Output of a DFT surrogate for materials that may not exist.

We ran ML-RPBE on the (100) surface of AuZn2Bi (P21/m) and found that its adsorption energy of CO by RPBE is -0.02 eV.
We ran ML-r²SCAN+rVV10 on amorphous Zn84Fe12Si4 oxide (remark: a learned potential made the glass) and found that its density is 5.33 g/cm³.
When Li$_{4}$Be$_{3}$V$_{3}$O$_{12}$F (P$\bar{4}$3n) is calculated with ML-r²SCAN+U, the electronic permittivity is 2.97.
We ran ML-r²SCAN+rVV10, from the Fermi surface on Ru$_{2}$TaGe (I4/mmm) and found that its mean plasma frequency is 4.44 eV.